{"compound": "Y2Ru2B2C", "space_group": "C2/m", "method": "ML-r²SCAN", "visible light transmittance of a 10 nm film [%]": 27.8}